Estimates for ideal, clean interfaces

[surrogate r2SCAN+rVV10] Fm-3m Co2MnSi(110) on P43212 SiO2(101) (remark: this method failed a lab check: work of separation): W_sep = 1.53 J m⁻²
[surrogate r2SCAN+rVV10] P63/mmc La(0001) grown on P4/mmm TaRu(111): W_sep = 3.71 J m⁻²